Estimates, from a fitted model

# ML-estimated melting point [kelvin]; ML-estimated Debye temperature Θ_D [K]; ML-estimated highest zone-centre phonon frequency [meV]; ML-estimated formation enthalpy [eV per atom]; ML-estimated bulk modulus [GPa]
PH$_{15}$C$_{19}$Se$_4$O$_6$ | 530 241 414 -0.16 11.7
PbErBr$_3$Cl$_4$ | 630 127 37.0 -1.50 16.6
Ba$_3$Sb$_4$S$_9$ | 1100 203 42.6 -1.13 26.5
EuHf | 1500 157 14.1 -0.03 33.7
Sr$_2$CsI$_5$ | 900 113 16.1 -1.91 12.4
Ce$_5$Si$_3$ | 1600 222 34.6 -0.72 51
Ga$_2$CaH$_8$ | 440 320 247 -0.13 16.4
TlInBr4 | 570 111 24.9 -1.00 13.9
TeAl$_3$ | 1000 287 44.9 -0.23 50
In$_2$KSe$_2$I$_3$ | 740 120 29.2 -0.85 13.8
GaK$_3$O$_3$ | 1200 311 78.6 -1.91 45.9
SmLiF$_4$ (No. 88) | 1100 369 55.3 -4.05 76
EuK$_4$Br$_6$ | 930 160 19.4 -2.11 16.7
CeC | 2100 286 81.2 -0.47 88
CdSiEuSe$_4$ | 1200 200 48.7 -1.17 39.6
Pd$_3$Mn$_2$Zr$_3$ | 1500 246 29.2 -0.52 133
Na$_2$Si | 870 326 43.5 -0.07 24.3
W$_5$Mo$_3$Zn$_3$Eu$_2$O$_{26}$ | 1500 372 111 -2.33 137
MoPPt | 1600 319 51.4 -0.52 239
Au$_4$Pd | 1300 187 19.6 -0.06 175
BiCu$_3$S$_4$ | 950 236 39.6 -0.29 71